Approximate values from a learned model for known or invented materials:

According to ML-HSE06, FGdH<sub>14</sub>N<sub>10</sub>O<sub>6</sub>Zn<sub>7</sub> (P-1, triclinic) has an estimated band-gap energy of 4.22 eV.
At the ML-HSE06 level, F<sub>6</sub>MgZn<sub>2</sub> (Pmmn, orthorhombic) shows an estimated band-gap energy of 6.81 eV.
At the ML-HSE06 level, AuMg<sub>3</sub>Te<sub>5</sub> (P-1, triclinic) shows an estimated band-gap energy of 0.04 eV.
According to ML-HSE06, Co<sub>4</sub>NP<sub>2</sub>Sb (Pc, monoclinic) has an estimated band-gap energy of 0.00 eV.
At the ML-HSE06 level, Cd<sub>2</sub>N<sub>4</sub>SiSn (Pmn2<sub>1</sub>, orthorhombic) shows an estimated band-gap energy of 1.54 eV.
At the ML-HSE06 level, F2Zn (Fm-3m) shows an estimated band-gap energy of 6.14 eV.
At the ML-HSE06 level, erbium oxysulfide (Er<sub>2</sub>O<sub>2</sub>S) (P-3m1, trigonal) (remark: 4f levels left out) shows an estimated band-gap energy of 4.17 eV.
According to ML-HSE06, CuF<sub>8</sub>Fe (P-1, triclinic) has an estimated band-gap energy of 1.86 eV.
At the ML-HSE06 level, BaMg4Mn6O15 (Im-3m) shows an estimated band-gap energy of 0.00 eV.
At the ML-HSE06 level, C<sub>2</sub>HfN<sub>5</sub>Sc (P3c1, trigonal) shows an estimated band-gap energy of 3.41 eV.
According to ML-HSE06, C<sub>14</sub>H<sub>18</sub>N<sub>2</sub>O<sub>3</sub>S (P-1, triclinic) has an estimated band-gap energy of 4.09 eV.
At the ML-HSE06 level, F<sub>6</sub>NaPuRb (P-31c, trigonal) shows an estimated band-gap energy of 3.94 eV.
According to ML-HSE06, CaY3BiSi3O13 (P-1) has an estimated band-gap energy of 5.34 eV.
At the ML-evGW0 level, C<sub>2</sub>InP (I-42d, tetragonal) shows an estimated band-gap energy of 2.30 eV.
According to ML-HSE06, Cs<sub>3</sub>Fr<sub>3</sub>Sb<sub>2</sub>Se<sub>8</sub> (P-1, triclinic) has an estimated band-gap energy of 2.45 eV.
At the ML-HSE06 level, CoLa<sub>4</sub>NiTe<sub>8</sub> (P1, triclinic) shows an estimated band-gap energy of 0.62 eV.
According to ML-DD-RSH-CAM with spin-orbit coupling, Cs<sub>2</sub>MoO<sub>2</sub>S<sub>2</sub> (C2/c, monoclinic) has an estimated band-gap energy of 4.81 eV.
At the ML-HSE06 level, CdH<sub>8</sub>HgO<sub>12</sub>S<sub>2</sub> (I-4m2, tetragonal) shows an estimated band-gap energy of 4.56 eV.
According to ML-HSE06, CrF<sub>24</sub>RbTl<sub>6</sub>Zn<sub>8</sub> (R3, rhombohedral) has an estimated band-gap energy of 4.46 eV.
According to ML-HSE06, Rh<sub>6</sub>ScY<sub>5</sub> (Cmmm, orthorhombic) has an estimated band-gap energy of 0.00 eV.
According to ML-HSE06, CdCl<sub>8</sub>Co<sub>2</sub>Fr (P-1, triclinic) has an estimated band-gap energy of 0.36 eV.
According to ML-HSE06, SrSiSeO6 (P-31c) has an estimated band-gap energy of 5.15 eV.
At the ML-HSE06 level, Mn<sub>6</sub>S<sub>4</sub>SeTe (P2<sub>1</sub>2<sub>1</sub>2, orthorhombic) shows an estimated band-gap energy of 2.41 eV.
According to ML-HSE06, Y6AgHgTe2S (R3) has an estimated band-gap energy of 0.00 eV.